Crystal	Symmetry	Method	Estimated band gap Eg [eV]
In4GaP7Rh4F48	P1, No. 1	ML-HSE06 hybrid DFT	3.0
MnFe2Si4HO13	Ibam, No. 72	ML-HSE06 hybrid DFT	2.9
SrCd4O5	C2/m	ML-HSE06 hybrid DFT	1.6
ScIn2SbSe6	R3m, No. 160	ML-HSE06 hybrid DFT	0.9
La5AlAs4	Cmcm	ML-HSE06 hybrid DFT	0.0
Na2AcCl5	Cmcm, No. 63	ML-PBE0	7.0
Sr2BaGaO6	C2/m, No. 12	ML-HSE06 hybrid DFT	0.6
Ta12Sn2Sb2Te7	Cmcm, No. 63	ML-HSE06 hybrid DFT	0.0
Li2CaCo3Br4F7	I-4, No. 82	ML-HSE06 hybrid DFT	3.2
Fe3(AsO4)2	P4332	ML-HSE06 hybrid DFT	2.7
Mg3HfO5	Pmn21, No. 31	ML-HSE06 hybrid DFT	4.9
KCuBi	P63/mmc, No. 194	ML-HSE06 hybrid DFT	0.0
LaIrAsF	P4/nmm	ML-HSE06 hybrid DFT	0.0
Li2PtFe2	Cmc21, No. 36	ML-HSE06 hybrid DFT	0.0
Li2CaUF8	I-4, No. 82	ML-HSE06 hybrid DFT	3.5
NaCoMo3O10	P21/c, No. 14	ML-HSE06 hybrid DFT	1.8